Estimates, from a fitted model

For each compound: ML-estimated hardness [GPa]; ML-estimated ΔH_f [eV/atom]
La$_3$Ga$_5$O$_{12}$ is 10.2 -2.85
YTe$_6$ is 1.28 -0.54
La$_{0.9}$Eu$_{0.1}$Pb$_3$ is 0.80 -0.57
PrP$_4$Co$_9$ is 10.2 -0.60
V2B2Ni (Cmmm) is 18.9 -0.65
N4.5216Rh0.5024Si2.44Al0.536 is 22.2 -1.10
LiN8 is 1.06 0.34
Mn$_{2.66}$Rh$_5$B$_{1.8}$Si$_{0.2}$ is 6.5 -0.45
PrTaO$_4$ (P2$_1$/c, monoclinic) is 7.5 -3.51
HfNbSm (Im$\bar{3}$m, cubic) is 2.13 -0.03
Ru$_{0.99}$Pd$_{0.01}$S$_2$ is 18.4 -0.70
MgNb$_2$Ge (P6$_3$/mmc, hexagonal) is 7.1 -0.34
HfB$_4$O$_8$ is 16.2 -2.94
CoGe$_2$ is 6.7 -0.14
Ga0.01Al0.99H1.9 is 2.53 -0.01
Hf$_3$O$_2$ is 12.0 -2.26
SrHTe$_2$ is 1.22 -0.90
Cr$_{0.6}$Mn$_{0.15}$Cd$_{0.45}$Fe$_{0.6}$Co$_{0.6}$Ni$_{0.6}$O$_4$ is 7.8 -1.65
Ir4Si3 is 14.6 -0.58
P3Os2 is 15.1 -0.50
La$_{0.24}$Y$_{0.76}$Ni$_5$ is 5.1 -0.31
Nb4NiC3 (P63/mmc) is 9.1 -0.59
SrLaNaSe$_3$ (Pnma, orthorhombic) is 1.68 -2.04
La$_3$Co$_5$O$_{12}$ is 9.8 -2.27